These calculated values have been blurred a little, so none is exact.

Turning to Mo0.75W0.25S2 on SiH, the approximate r2SCAN+rVV10 with HSE06 band edges electron barrier from the lower sheet into the upper amounts to -1.5 eV.
Here the hole barrier for amorphous Ta0.6Al0.4O2.1 on InGaAs2 (remark: a learned potential made the glass; this method failed its lab check) is given by approximate r2SCAN with hybrid band edges as 3.98 eV.
The approximate DFT-r2SCAN functional places the transition level above valence band (+2/+1) for a substitutional F impurity at the O site paired with a substitutional La impurity at the Hf site (F_O–La_Hf) in HfZrO4 (Pc, monoclinic, atomically ordered alloy) (remark: the host may rearrange around F_O–La_Hf(+2)) at about 0.1 eV.
Within the approximate DFT-r2SCAN approximation, the upper bound on the migration barrier (within the (0 1 0) plane) for interstitial Ta (Ta_i) diffusion in HfO2 (P21/c, monoclinic, monoclinic, 5+ charge state) takes the value about 2.47 eV.
